Task: estimate the ML-r2SCAN with HSE06 band edges result for In on Cd's site in Cu2CdSnSe2S2 (C2) (in the growth that favours it most) (remark: further charges may be stable).
Answer: midgap formation energy 0.10 eV

Task: estimate the ML-r2SCAN+rVV10 result for HgBiTe (0001) (P3m1).
Answer: specific surface energy 0.31 J/m^2

Q: What does ML-r2SCAN+D3 give for amorphous Ge21Si16Sb14Se49 (remark: a learned potential made the glass)?
A: The formation energy is -0.17 eV/atom.

Q: What does ML-r²SCAN give for ErCo₂B₂ (I4/mmm)?
A: The ρ(300 K) is 11.9 μΩ·cm.

Q: What does ML-G0W0 with spin-orbit coupling give for Fe₄GaAlAs₂Se₄ (Pmm2)?
A: The estimated bandgap is 0.88 eV.

Q: What does ML-HSE06 + SOC give for In0.25Al0.5625Ga0.1875As/In0.4375Ga0.5625As on InP(001) (remark: this method failed a lab check)?
A: The conduction band offset ΔEc (positive if lower in the first layer) is -0.63 eV.

Q: What does ML-HSE06 give for Na₉Co₅Ni₂O₁₅ (Pm)?
A: The estimated bandgap is 2.06 eV.

Q: What does ML-r2SCAN+rVV10 with HSE06 band edges give for AuSn(101̄1) [P6₃/mmc] on CuAlO₂(011̄2) [R3̄m] (remark: this method failed a lab check)?
A: The Ec − EF at the interface is 1.70 eV.

Q: What does ML-r²SCAN give for a dilute Co solute in W (Pm-3n)?
A: The solution energy E_sol (elemental solute reference) is 0.76 eV.

Q: What does ML-r²SCAN give for TiTaVNi₃Sn₂Bi (Cm)?
A: The estimated bandgap is 0.35 eV.

Task: estimate the ML-HSE06 result for a substitutional P impurity at the S site (P_S) in HfS₃ (P2₁/m) (remark: further charges may be stable).
Answer: (1+/0) level relative to the valence band maximum 1.08 eV

Q: What does ML-r²SCAN give for SrRuSnAs (Cmcm)?
A: The plasma frequency is 3.50 eV.